Neural-network predictions for known or invented materials:

LaPt5 contact to BP(001)
functional: ML-r²SCAN
specific interface energy γ_i: 0.7 J/m2

Ni3Ge on β-Ga2O3(100)
functional: ML-r²SCAN
specific interface energy γ_i: 1.9 J/m2

Zr3Si2 contact to AlN(10-10)
functional: ML-r²SCAN
specific interface energy γ_i: 2.1 J/m2

Sn4As3 contact to SiGe(001)
functional: ML-r²SCAN
specific interface energy γ_i: 0.6 J/m2

NbAu2 contact to InGaP2(001)
functional: ML-r²SCAN
specific interface energy γ_i: 0.9 J/m2

V3Sn contact to Si(110), with Be segregated at the interface
functional: ML-r²SCAN
specific interface energy γ_i: 0.3 J/m2

IrGe on InGaAs2(001)
functional: ML-r²SCAN
specific interface energy γ_i: 1.0 J/m2

Co contact to AlSb(001)
functional: ML-r²SCAN
specific interface energy γ_i: 1.6 J/m2

V5Si3 contact to H-terminated diamond(111)
functional: ML-r²SCAN
specific interface energy γ_i: 1.6 J/m2

PtSn2 on Si(111)
functional: ML-r²SCAN
specific interface energy γ_i: 0.5 J/m2

IrGa contact to ZnS(001)
functional: ML-r²SCAN
specific interface energy γ_i: 0.9 J/m2

PtIn2 contact to 3C-SiC(110)
functional: ML-r²SCAN
specific interface energy γ_i: 2.3 J/m2

Mo8P5 contact to AlGaN2(0001)
functional: ML-r²SCAN
specific interface energy γ_i: 1.7 J/m2

La2Ni3 contact to GaP(110)
functional: ML-r²SCAN
specific interface energy γ_i: -1.7 J/m2

Pt2Sn3 contact to diamond(111)
functional: ML-r²SCAN
specific interface energy γ_i: 3.9 J/m2

Rh2Ge contact to diamond(110)
functional: ML-r²SCAN
specific interface energy γ_i: 4.3 J/m2

Mg2Au contact to Si(001)
functional: ML-r²SCAN
specific interface energy γ_i: 0.9 J/m2

Ti3Rh5 contact to InGaAs2(110)
functional: ML-r²SCAN
specific interface energy γ_i: 0.7 J/m2

MgAg contact to β-Ga2O3(100)
functional: ML-r²SCAN
specific interface energy γ_i: -3.0 J/m2

Hf3Rh5 contact to c-BN(110)
functional: ML-r²SCAN
specific interface energy γ_i: 3.6 J/m2

TiCr2 contact to Ge(110)
functional: ML-r²SCAN
specific interface energy γ_i: 0.3 J/m2

Ti2AlN contact to AlGaAs2(001)
functional: ML-r²SCAN
specific interface energy γ_i: -0.1 J/m2

ZrNi contact to GaSb(001)
functional: ML-r²SCAN
specific interface energy γ_i: 0.2 J/m2

Ta2B contact to AlGaN2(000-1)
functional: ML-r²SCAN
specific interface energy γ_i: 1.4 J/m2

AuSn contact to BP(110)
functional: ML-r²SCAN
specific interface energy γ_i: 1.6 J/m2

ScB2 contact to GaP(110)
functional: ML-r²SCAN
specific interface energy γ_i: 0.9 J/m2

TiS contact to InAlAs2(001)
functional: ML-r²SCAN
specific interface energy γ_i: 0.8 J/m2

Ba contact to CdSe(000-1)
functional: ML-r²SCAN
specific interface energy γ_i: -4.2 J/m2

Pt2Ge contact to CdSe(0001)
functional: ML-r²SCAN
specific interface energy γ_i: 0.8 J/m2

CuAl on InGaP2(001)
functional: ML-r²SCAN
specific interface energy γ_i: 0.8 J/m2

TiAl2 contact to GaP(110)
functional: ML-r²SCAN
specific interface energy γ_i: 0.8 J/m2

Ti5Sn3 contact to Ge(110)
functional: ML-r²SCAN
specific interface energy γ_i: -0.1 J/m2